formula  symmetry  functional  remark  result
YTaIr2Sb2  No. 31  ML-HSE06 hybrid DFT  -  estimated energy gap 1.3 eV
IrMo/a-Al2O3 gate stack  -  ML-r2SCAN meta-GGA  a learned potential made the glass; this method failed a lab check  metal gate effective work function 4.4 eV
interface of In0.9375Ga0.0625As with Al0.25Ga0.75As0.0625Sb0.9375 (substrate: AlAs0.375Sb0.625(001))  -  ML-HSE06 with spin–orbit coupling  this method failed a lab check  electron barrier from In0.9375Ga0.0625As into Al0.25Ga0.75As0.0625Sb0.9375 1.1 eV
K2NiRh2O6  No. 12  ML-r²SCAN+U  -  CBM effective mass 8 m₀